NiInPaS₃ (Cmcm) by ML-r2SCAN => K0 36.6 GPa
a-Bi₀.₆₃Ti₀.₃₇O₁.₆₈₅ by ML-r2SCAN+rVV10 (remark: a learned potential made the glass) => formation energy per atom (E_form) -2.17 eV per atom
crystalline Mo3AgN4 on amorphous ZrO2 with 2 O/nm² between them by ML-r2SCAN (remark: a learned potential made the glass) => unrelaxed interfacial separation energy per unit area 3.04 J m-2
Ga solute in Ag at 800 K by ML-r2SCAN => free energy change per solute atom on segregation from the bulk to grain boundaries -0.19 eV